# Machine-learning estimates for possibly hypothetical materials

| crystal | space group | method | E_bind of the hole polaron [meV] |
|---|---|---|---|
| monoclinic Br₂MgO₂Pb₂ | #12 | ML-r²SCAN+rVV10 and r²SCAN | 119 |
| triclinic Ba₂Bi₂In₂O₇Te | #2 | ML-DFT-r2SCAN | 159 |
| monoclinic Ag₂BaF₆ | #15 | ML-DFT-r2SCAN | 260 |
| Ba5SnS6 | C2/m | ML-DFT-r2SCAN | 144 |
| Rb2LiAlH6 | R-3m | ML-DFT-r2SCAN | 255 |
| NaAlSeS | Cc | ML-r²SCAN+rVV10 and r²SCAN | 86 |
| orthorhombic BeMg₂S₃ | #43 | ML-DFT-r2SCAN | 111 |
| orthorhombic cadmium sulfite | #62 | ML-DFT-r2SCAN | 251 |
| monoclinic Ca₅S₄Se | #12 | ML-DFT-r2SCAN | 79 |
| cubic Al₃BP₄ | #215 | ML-DFT-r2SCAN | 20.5 |
| AgBrF5 | P-1 | ML-DFT-r2SCAN | 158 |
| La2Th4O11 | Cm | ML-DFT-r2SCAN | 302 |